Properties predicted by machine learning (not first-principles results).

GaAsSb (Sb fraction 0.1875)/InAlAs (In fraction 0.1875) interface on InP(110) / ML-HSE06 + SOC (remark: this method failed a lab check) / VBO (GaAs<sub>0.8125</sub>Sb<sub>0.1875</sub> relative to In<sub>0.1875</sub>Al<sub>0.8125</sub>As) 0.62 eV
Hg<sub>0.125</sub>Zn<sub>0.875</sub>S<sub>0.5</sub>Te<sub>0.5</sub>/Hg<sub>0.5</sub>Zn<sub>0.4375</sub>Cd<sub>0.0625</sub>S interface on In<sub>0.125</sub>Ga<sub>0.875</sub>As(001) / ML-HSE06 + SOC (remark: this method failed a lab check) / VBO (Hg<sub>0.125</sub>Zn<sub>0.875</sub>S<sub>0.5</sub>Te<sub>0.5</sub> relative to Hg<sub>0.5</sub>Zn<sub>0.4375</sub>Cd<sub>0.0625</sub>S) 0.79 eV
AlGaSb (Al fraction 0.3125)/GaAsSb (Sb fraction 0.0625) interface on In<sub>0.875</sub>Al<sub>0.125</sub>As(001) / ML-HSE06 + SOC (remark: this method failed a lab check) / VBO (Al<sub>0.3125</sub>Ga<sub>0.6875</sub>Sb relative to GaAs<sub>0.9375</sub>Sb<sub>0.0625</sub>) 0.20 eV
SiGe (Ge fraction 0.65625)/SiSn (Sn fraction 0.09375) interface on Si<sub>0.95</sub>Ge<sub>0.05</sub>(001) / ML-HSE06 + SOC (remark: this method failed a lab check) / VBO (Si<sub>0.34375</sub>Ge<sub>0.65625</sub> relative to Si<sub>0.90625</sub>Sn<sub>0.09375</sub>) 0.30 eV